{"formula": "lithium fluoride (110) covered by silver(111)", "xc": "ML-r2SCAN+rVV10", "remark": "this method failed a lab check", "work of separation [J/m²]": 0.47}
{"formula": "LaYAlPdPt6", "sg": "Immm", "xc": "ML-r²SCAN", "shear modulus [GPa]": 59}
{"formula": "rhombohedral KPrO2(10-14)/cubic indium phosphide (100) interface", "xc": "ML-r2SCAN+rVV10", "remark": "this method failed a lab check", "work of separation [J/m²]": 0.92}
{"formula": "K2BeSi4O10", "sg": "P21/c", "case": "(001) surface, from the bulk band edges", "xc": "ML-r²SCAN", "ionization potential [eV]": 6.68}
{"formula": "Ba6K2O15Si4", "sg": "P2/c", "case": "potassium-on-barium antisite defect (KBa)", "xc": "ML-DD-RSH-CAM", "remark": "further charges may be stable", "transition level above valence band (0/-1) [eV]": 2.08}
{"formula": "MgO6SiTe", "sg": "P-31c", "case": "at 300 K", "xc": "ML-r2SCAN+U", "isotopically pure lattice thermal conductivity [W/(m K)]": 15.3}
{"formula": "AlN", "sg": "P42/mnm", "case": "Co on Al's site", "xc": "ML-HSE", "remark": "further charges may be stable", "transition level above valence band (0/-1) [eV]": 2.15}
{"formula": "ZrCu5 on F-terminated diamond(110)", "xc": "ML-r2SCAN with HSE06 band edges", "remark": "this method failed a lab check", "electron barrier [eV]": 0.68}